Estimates for ideal, clean interfaces

[ML-estimated r²SCAN+rVV10] Im-3m Fe(110)/Pnma NiGe(001) stack: ideal work of separation = 3.22 J/m^2
[ML-estimated r²SCAN+rVV10] Pm-3m LaMg(100) on Fm-3m Ag(111): ideal work of separation = 1.93 J/m^2
[ML-estimated r²SCAN+rVV10] P-3m1 MgBr2(0001)/R-3m RbTmO2(10-14) stack: ideal work of separation = 0.28 J/m^2
[ML-estimated r²SCAN+rVV10] P63/mmc Cd(10-10)/P-3m1 TiSe2(0001) stack: ideal work of separation = 0.67 J/m^2
[ML-estimated r²SCAN+rVV10] Fm-3m Cs2PtCl6(111) on R-3 MgPSe3(0001): ideal work of separation = 0.21 J/m^2
[ML-estimated r²SCAN+rVV10] Fm-3m NdTe(100)/Pmmn CuTe(001) stack: ideal work of separation = 0.83 J/m^2
[ML-estimated r²SCAN+rVV10] P63/mmc Ti2AlC(0001)/P42/mmc PtS(101) stack (remark: this method failed a lab check: work of separation): ideal work of separation = 3.9 J/m^2
[ML-estimated r²SCAN+rVV10] Cmcm NbB(010)/Fm-3m HfN(100) stack: ideal work of separation = 5.53 J/m^2
[ML-estimated r²SCAN+rVV10] F-43m SiC(110)/P21/c NdSe2(100) stack: ideal work of separation = 1.33 J/m^2
[ML-estimated r²SCAN+rVV10] R-3m SrSn2As2(0001)/Pm-3m TmMg(100) stack: ideal work of separation = 1.98 J/m^2
[ML-estimated r²SCAN+rVV10] Pm-3m CoAl(100) on Pnma IrGe(011): ideal work of separation = 4.14 J/m^2
[ML-estimated r²SCAN+rVV10] P63/mmc Be(0001)/P4/mmm FePt(101) stack: ideal work of separation = 4.18 J/m^2
[ML-estimated r²SCAN+rVV10] Fm-3m PtIn2(110)/Pm-3m LaZn(110) stack: ideal work of separation = 2.14 J/m^2
[ML-estimated r²SCAN+rVV10] Pm-3m YB6(110)/Pnma SnS(100) stack (remark: this method failed a lab check: work of separation): ideal work of separation = 0.86 J/m^2
[ML-estimated r²SCAN+rVV10] Cu(001) on Nb2C(0001) (remark: this method has passed no lab check, and failed one on pairs that react): ideal work of separation = 4.18 J/m^2
[ML-estimated r²SCAN+rVV10] Cmcm YGe(001)/Pm-3m TlCl(100) stack (remark: this method failed a lab check: work of separation): ideal work of separation = 0.87 J/m^2
[ML-estimated r²SCAN+rVV10] Pm-3m RuAl(100) on I4/m Ti5Se4(100): ideal work of separation = 3.73 J/m^2
[ML-estimated r²SCAN+rVV10] Cmcm AgCuS(010) on Pnma CaZrO3(010): ideal work of separation = 0.54 J/m^2
[ML-estimated r²SCAN+rVV10] Cu(111) on YPO4(100) (remark: this method failed a lab check: a work of adhesion's change between two substrates): ideal work of separation = 0.76 J/m^2
[ML-estimated r²SCAN+rVV10] Im-3m Cr(110) on I-42d CuInSe2(101) (remark: this method failed a lab check: work of separation): ideal work of separation = 2.26 J/m^2
[ML-estimated r²SCAN+rVV10] Pm-3m YAg(111)/P63/mmc Ti2AlC(0001) stack: ideal work of separation = 3.02 J/m^2
[ML-estimated r²SCAN+rVV10] Pm-3m FeNi3(110)/P6/mmm SrAg5(0001) stack: ideal work of separation = 2.48 J/m^2
[ML-estimated r²SCAN+rVV10] Pmmn Ag3Sn(100)/Fm-3m Pt(100) stack: ideal work of separation = 3.25 J/m^2
[ML-estimated r²SCAN+rVV10] F-43m GaP(111)A/Fd-3m Ge(111) stack: ideal work of separation = 1.8 J/m^2
[ML-estimated r²SCAN+rVV10] I4/mcm Ta2Ni(101) on P63/mmc V2AlC(0001): ideal work of separation = 5.13 J/m^2
[ML-estimated r²SCAN+rVV10] Pm-3m ZrIr3(100)/Im-3m Mo(110) stack: ideal work of separation = 5.94 J/m^2
[ML-estimated r²SCAN+rVV10] Pm-3n Cr3Si(111)/Fm-3m KBr(100) stack (remark: this method failed a lab check: work of separation): ideal work of separation = 0.61 J/m^2
[ML-estimated r²SCAN+rVV10] Fm-3m TiN(100)/Pm-3m NdCd(100) stack: ideal work of separation = 1.63 J/m^2
[ML-estimated r²SCAN+rVV10] Fm-3m ErSb(100)/P-6m2 WN(0001) stack: ideal work of separation = 3 J/m^2
[ML-estimated r²SCAN+rVV10] I41md NbAs(101)/Fd-3m LiGa(110) stack: ideal work of separation = 2.01 J/m^2
[ML-estimated r²SCAN+rVV10] Pm-3m ZrIr3(110)/P213 RhSi(110) stack: ideal work of separation = 4.61 J/m^2
[ML-estimated r²SCAN+rVV10] Li(110) on YF3(001) (remark: this method failed a lab check: a work of adhesion's change between two substrates): ideal work of separation = 1.18 J/m^2